Approximate values: calculated results with some random noise added.

What does approximate r²SCAN give for the segregation energy per defect of a (101̄3) GB in Ru (configuration 2) with S substituting for Ru at the compressed site? about -1.78 eV.
The approximate r2SCAN (VASP, unrelaxed, k points: 4) result for the segregation energy from the bulk of substitutional As on Ge site 5 (5 Ti, 1 Ge and 1 Si neighbors) in the amorphous Ti₀.₃₃(Si,Ge)0.67 contact film on Si₀.₅Ge₀.₅ (sample 2) is -1.13 eV.
When the W impurity in HCP Co at T = 400 K is treated with approximate r²SCAN, the free energy of segregation to grain boundaries is -0.1 eV.
The approximate HSE06 value of the binding energy (positive if they attract) (Ca_Al(+1) + Zn_Al(0) → Ca_Al–Zn_Al(+1)) for a nearest-neighbor Ca_{Al}–Zn_{Al} pair in AlN is about 0.30 eV.
For Tl_Ge at the GaAs/Ge(110) heterointerface (at a coverage of 1.46 × 10¹⁴ atoms cm⁻²), the energy relative to the main interface site (in place of Ge, in the second atomic layer of Ge) at the approximate r²SCAN level of theory is 0.1 eV.
This section concerns a nearest-neighbor Si_{Ga}–Hᵢ pair in GaN, whose binding energy (positive if they attract) (Si_Ga(+1) + H_i(+1) → Si_Ga–H_i(+2)) in approximate HSE06 is -0.55 eV.
System: Ta migration by the interstitial mechanism in WS2 (P63/mmc, bulk 2H, charge 0, unpaired electrons: 5) (remark: If the spin changes on the way, to 1 unpaired electrons, the barrier in r2SCAN could be as low as 1.19 eV; If the spin changes on the way, to 1 unpaired electrons, the barrier in HSE06 could be as low as 1.63 eV; If the spin changes on the way, to 3 unpaired electrons, the barrier in r2SCAN could be as low as 1.25 eV; If the spin changes on the way, to 3 unpaired electrons, the barrier in HSE06 could be as low as 1.65 eV); functional: approximate r²SCAN; upper bound on the migration barrier (in all three dimensions): 2.7 eV.
